Estimated by a model fitted to DFT

Formula; Space group; Case; Theory; Remark; Result
rutile GeO2; P4_2/mnm; interstitial H (H_i) diffusion, singly negative; ML-predicted r²SCAN; -; migration barrier 0.85 eV
rutile TiO2; P4_2/mnm; Ti-vacancy-assisted migration of Ti-site Ta, triply negative; ML-HSE06; -; migration barrier 2.45 eV
rocksalt MgO; Fm-3m; Mg-vacancy-assisted migration of Mg-site Ni, net charge 0; ML-r²SCAN; -; migration barrier 2.57 eV
HfZrO4; Pc; Te–O complex (Te_O–O_i), alloy in an ordered configuration; estimated HSE06; -; binding energy of the complex (neutral defects, positive means attraction) 1.61 eV
zincblende CdTe; F-43m; interstitial Ti (Ti_i) diffusion, net charge 0; surrogate r²SCAN; -; migration barrier 0.9 eV
zincblende ZnS; F-43m; Ga–Ga complex (GaZn–GaZn); estimated HSE06; -; binding energy of the complex (Fermi energy at the valence band edge, positive means attraction) -0.31 eV
zincblende BN; -; I–vacancy complex (IN–VN); estimated HSE06; -; binding energy of the complex (I_N^{2+} + V_N^{1-} → (I_N-V_N)^{1+}, positive means attraction) 3.95 eV
diamond cubic Si; Fd-3m; Pd on Si's site next to interstitial Na; surrogate HSE06; shallow levels aren't counted; ε(0/1−) − Ev 0.94 eV
diamond-cubic Ge; Fd-3m; C–Na complex (C_i–Na_i); surrogate HSE06; shallow levels aren't counted; ε(1+/0) − Ev 0.41 eV
tetragonal SnO; -; As–Li complex (AsSn–LiSn); estimated HSE06; -; binding energy of the complex (As_Sn^{1+} + Li_Sn^{1-} → (As_Sn-Li_Sn)^{0}, positive means attraction) 0.4 eV
monoclinic ZrO2; -; Nb–Fe complex (Nb_Zr–Fe_i); estimated HSE06; shallow levels aren't counted; ε(2+/1+) − Ev 3.35 eV
β-Ga2O3; C2/m; interstitial N (N_i) diffusion, triply negative; ML-predicted r²SCAN; -; migration barrier 1.49 eV
zincblende GaAs; F-43m; As–Cl complex (AsGa–ClAs); estimated HSE06; -; binding energy of the complex (neutral defects, positive means attraction) 1.48 eV
wurtzite GaN; P63mc; Ag on Ga's site next to C on N's site; estimated HSE06; -; binding energy of the complex (Ag_Ga^{1+} + C_N^{1+} → (Ag_Ga-C_N)^{2+}, positive means attraction) 3.32 eV
α-quartz SiO2; P3_221; As–N complex (As_Si–N_i); estimated HSE06; -; binding energy of the complex (As_Si^{1+} + N_i^{0} → (As_Si-N_i)^{1+}, positive means attraction) 0.38 eV
zincblende GaP; F-43m; interstitial Na (Na_i) diffusion, singly positive; ML-r²SCAN; -; migration barrier 1 eV
3C-SiC; F-43m; Si-vacancy-assisted migration of Si-site Cl, doubly negative; ML-predicted HSE06; -; migration barrier 4.53 eV
2H-WS2; P63/mmc; Lu on W's site next to P on W's site; ML-predicted HSE06; -; binding energy of the complex (Fermi energy at the valence band edge, positive means attraction) 0.37 eV
HfSiO4; I4_1/amd; F–Sc complex (FO–ScHf); ML-estimated HSE06; -; binding energy of the complex (F_O^{1+} + Sc_Hf^{1-} → (F_O-Sc_Hf)^{0}, positive means attraction) 0.7 eV
polar orthorhombic HfO2; Pca2_1; Y–Na complex (Y_Hf–Na_i); ML-estimated HSE06; -; binding energy of the complex (Y_Hf^{0} + Na_i^{1+} → (Y_Hf-Na_i)^{1+}, positive means attraction) 0.11 eV
bixbyite Sc2O3; Ia-3; interstitial Ca (Ca_i) diffusion, doubly positive; ML-r²SCAN; -; migration barrier 1.85 eV
C; Fd-3m; Be on C's site next to interstitial Cl; ML-estimated HSE06; -; binding energy of the complex (Be_C^{2-} + Cl_i^{1+} → (Be_C-Cl_i)^{1-}, positive means attraction) 4.35 eV
zincblende InP; F-43m; As–W complex (AsIn–WIn); estimated HSE06; shallow levels aren't counted; ε(1+/0) − Ev 1.28 eV
wurtzite BeO; P6_3mc; interstitial Te (Te_i) diffusion, net charge 0; surrogate HSE06; -; migration barrier 1.39 eV